These calculated values have been blurred a little, so none is exact

Within approximate HSE06, a Zr atom occupying a Hf lattice site next to a C atom occupying an O lattice site in m-hafnium dioxide is found to have a (+4/+3) thermodynamic transition level above the valence band edge of 2.18 eV. A Ga atom occupying a Zr lattice site next to a F atom occupying an O lattice site in monoclinic zirconium oxide (P2₁/c) was studied in approximate HSE06 (remark: the host may rearrange around F_O–Ga_Zr(+2)), where its (+2/+1) thermodynamic transition level above the valence band edge equals 0.3 eV.